# Surrogate-model predictions for materials that may not exist (not calculations)

Li8Au2Te5Br2Cl28 (P-1) / ML-HSE06 / estimated energy gap: 2.8 eV
amorphous Ge31Te45Se24 / ML-r2SCAN+D3 (remark: a learned potential made the glass) / estimated energy gap excluding band tails: 1.1 eV
Zr₂YLa₃Se₁₀ (P-1), point defect Laᵢ, optimal growth conditions for forming the defect / ML-r2SCAN with HSE06 band edges (remark: further charges may be stable) / midgap formation energy: 1.5 eV
monolayer BiOCl on IrO2(110) / ML-r2SCAN+rVV10 with HSE06 band edges (remark: this method failed a lab check) / n-SBH: 0.3 eV